Predictions of a model fitted to DFT for known or invented materials:

According to ML-r²SCAN with HSE06 band edges, a missing F atom (VF) in orthorhombic ScInF₄ [Cmcm] (remark: further charges may be stable) has a (+1/0) charge transition level above the VBM of 2.33 eV.
At the ML-r²SCAN+rVV10 with HSE06 band edges level, Tm on Hg's site in Hg(NO3)(OH) [P21/c] (remark: further charges may be stable; 4f levels left out) shows a (+1/0) charge transition level above the VBM of 3.00 eV.
According to ML-r²SCAN+rVV10 with HSE06 band edges, an O dopant on a S site (OS) in trigonal MnS₂ [P31c] (remark: further charges may be stable) has a (+1/0) charge transition level above the VBM of 0.12 eV.
According to ML-DD-RSH-CAM, Sb on Ge's site in Be2Ge2AsP3 [C2] (remark: further charges may be stable) has a (+1/0) charge transition level above the VBM of 1.46 eV.
At the ML-DD-RSH-CAM level, a Eu dopant on a Mg site (EuMg) in monoclinic MgZn₂O₃ [Cc] (remark: further charges may be stable) shows a (+1/0) charge transition level above the VBM of 3.59 eV.
At the ML-hybrid DFT (HSE06) level, a missing O atom (Va_O) in rhombohedral Mg₃V₂O₈ [R3̄m] (remark: further charges may be stable) shows a (+1/0) charge transition level above the VBM of 3.66 eV.
According to ML-DFT (r2SCAN), a Be dopant on a B site (BeB) in hexagonal BN [P6₃/mmc] (remark: further charges may be stable) has a (+1/0) charge transition level above the VBM of 0.01 eV.
According to ML-hybrid DFT (HSE06), Nd on Pd's site in Pd3P2S8 [P-3m1] (remark: further charges may be stable; 4f levels left out) has a (+1/0) charge transition level above the VBM of 2.10 eV.
According to ML-hybrid DFT (HSE06), interstitial H in MgSe [Fm-3m] (remark: further charges may be stable) has a (+1/0) charge transition level above the VBM of 1.90 eV.
At the ML-r²SCAN with HSE06 band edges level, a Dy dopant on a Sc site (DySc) in rhombohedral Ce₄Sc₂Cu₂WN₁₀ [R3m] (remark: further charges may be stable; 4f levels left out) shows a (+1/0) charge transition level above the VBM of 0.14 eV.
According to ML-DD-RSH-CAM, Nd on Si's site in Nd2Si2O7 [P41212] (remark: further charges may be stable; 4f levels left out) has a (+1/0) charge transition level above the VBM of 1.98 eV.
According to ML-r²SCAN+rVV10 with HSE06 band edges, a Sr dopant on an Ag site (SrAg) in tetragonal AgIn₂PSe₂ [I4̄m2] (remark: further charges may be stable) has a (+1/0) charge transition level above the VBM of 0.84 eV.